# Estimates from a network trained on simulations for real and hypothetical materials

ML-r2SCAN run on Pt5IrRh6 [Immm] finished: ε_2 at 633 nm = 28.2
ML-r2SCAN run on Au5BaSi3 [Cmcm] finished: ε_2 at 633 nm = 19.2